* Au₃AgSe₂ (#166): ML-r²SCAN+rVV10 shifted to the HSE06 gap ordinary-ray index of refraction at a wavelength of 589 nm 3.41